Estimates from a network trained on simulations for known or invented materials:

ML-r2SCAN predicts that the (100) surface of orthorhombic Zr<sub>2</sub>AcF<sub>11</sub> (Ibam) (from the bulk band edges) has an E<sub>vac</sub> − E<sub>VBM</sub> of 10.51 eV.
ML-r2SCAN predicts that Nb2SnPdAu4 (P-1) has an estimated energy gap of 0.00 eV.